Surrogate-model predictions for real and hypothetical materials (not simulated directly)

ML-HSE06 + SOC run on interface of AlAs0.5P0.5 with Al0.6875Ga0.3125As (substrate: GaAs(001)) (remark: this method failed a lab check) finished: conduction band offset ΔE_c (positive if lower in AlAs0.5P0.5) = 0.41 eV
ML-HSE06 + SOC run on interface of Al0.75Ga0.25P with AlAs0.125P0.875 (substrate: GaP(001)) (remark: this method failed a lab check) finished: conduction band offset ΔE_c (positive if lower in Al0.75Ga0.25P) = -0.16 eV
ML-HSE06 + SOC run on Cd0.4375Mg0.5625Se/In0.1875Ga0.8125As0.1875Sb0.8125 on GaSb(110) (remark: this method failed a lab check) finished: conduction band offset ΔE_c (positive if lower in Cd0.4375Mg0.5625Se) = -0.09 eV
ML-HSE06 + SOC run on interface of InP with GaAs0.0625Sb0.9375 (substrate: GaSb(110)) (remark: this method failed a lab check) finished: conduction band offset ΔE_c (positive if lower in InP) = 0.55 eV